Calculated results with some random noise added

4H-SiC, P_Si substitution paired with a sulfur atom occupying a carbon site by approximate HSE06 → binding energy for all-neutral constituents 0.97 eV
α-quartz SiO2, complex of B at a Si site and Hf at a Si site by approximate HSE06 → binding energy associated with B_Si(0) + Hf_Si(0) → B_Si–Hf_Si(0) 0.53 eV